These calculated values have been blurred a little, so none is exact

[approximate HSE06] wurtzite GaN in P63mc, As atom occupying a N lattice site paired with an As atom occupying a N lattice site: binding energy of the complex (energy cost of separating the pair) for As_{N}⁰ + As_{N}⁺ -> (As_{N}-As_{N})⁺ = 0.97 eV
[approximate HSE06] zircon-type HfSiO4 in I41/amd, K diffusing interstitially, q=+1: migration energy along [0 0 1] = 0.22 eV